Neural-network predictions for real and hypothetical materials (not calculations).

Formula & Space group & Functional & Optical absorption coefficient for vertical transitions at a wavelength of 589 nm [per μm] \\
\hline
K5TcO4F2 & Amm2 & ML-r²SCAN shifted to the HSE06 gap & 0.0 \\